# A fitted model's guesses for real and hypothetical materials

We ran ML-r2SCAN+rVV10 on AlGeSe<sub>3</sub> [P-31m] and found that its B<sub>0</sub> is 35 GPa.
When Zr<sub>2</sub>Ta<sub>4</sub>Al<sub>3</sub>Ga<sub>3</sub>Te<sub>21</sub> [P-1] is calculated with ML-r2SCAN+rVV10, the B<sub>0</sub> is 26 GPa.
We ran ML-DFT (r2SCAN) on Mg<sub>3</sub>Sc<sub>2</sub>V<sub>4</sub>Hg<sub>4</sub>O<sub>20</sub> [P-3] and found that its B<sub>0</sub> is 108 GPa.
When TbHfV2 [R-3m] is calculated with ML-DFT (r2SCAN), the B<sub>0</sub> is 75 GPa.